About these data: all values are estimated by a machine-learned model of the named method and are neither calculated nor measured. Some random noise has been added.

Density functional theory with ML-estimated r2SCAN puts the dopant segregation energy (positive if the dopant prefers the semiconductor interior to every interface site) for B at an interstitial site at the interface of VGe2 (CrSi2 type) on Si(111) (remark: an idealized interface) at about -3.73 eV.
In this work, the relaxed adhesion energy (work per area to split the interface, minimized over which surface keeps the impurity) for a layer of Be(0001) on a substrate of MgF2(101) (rutile structure) with 10.8 atoms/nm² of Zr sandwiched between them (remark: not checked against measurements) at the ML-estimated r2SCAN level is about 0.9 J/m².
Our ML-estimated HSE06 estimate of the pair stabilization energy (energy saved by combining two neutral defects into a neutral complex) for a pair of adjacent defects in germanium comprising the Mg_Ge substitutional defect and an extra Mn atom between lattice sites is about 2.05 eV.
Evaluating the relaxed film-substrate work of separation for the CoAl(110)/TaN(10-10) (tungsten carbide structure) interface with 4.0e14 atoms/cm² of Si (remark: not checked against measurements) with ML-estimated r2SCAN gives 0.72 J/m2.
The neutral-pair binding energy that ML-estimated HSE06 assigns to the Mn-on-Cu substitution paired with one Mn atom in an interstitial position at nearest-neighbour distance in Cu2O is 2.3 eV.
Method: ML-estimated HSE06; property: defect-pair binding energy (all species neutral, positive for attraction); structure: one O atom in place of a host Se atom next to the Cr_Mo substitutional defect in monolayer MoSe2; value: -0.1 eV.
The ML-estimated r2SCAN prediction for the interfacial segregation energy (energy at the preferred interface site, taking the semiconductor interior as zero) of an interstitial Zr atom sitting between the Hf2Cu film and the Si(110) surface (remark: an idealized interface) is -1.8 eV.
Applied to the 1NN complex of the As-on-Ge substitution with interstitial Ag in germanium (remark: all defects neutral), ML-estimated HSE06 gives the defect-pair binding energy as about 0.39 eV.
ML-estimated HSE06 | one Pt atom in an interstitial position adjacent to interstitial Zn in zinc-blende BAs (remark: all defects neutral) | pairwise binding energy | about 1.43 eV
Checked the ML-estimated HSE06 pair binding energy for the nearest-neighbour pair of an empty Zr lattice site and one Co atom in place of a host Si atom in zircon, ZrSiO4 (remark: all defects neutral) and got about 1.9 eV.
Our ML-estimated HSE06 estimate of the pairing energy (isolated neutral defects minus neutral pair, positive if bound) for the Ni interstitial next to Au substituting for Ge in SiGe, ordered as zinc blende (the real alloy is random) is 1.35 eV.
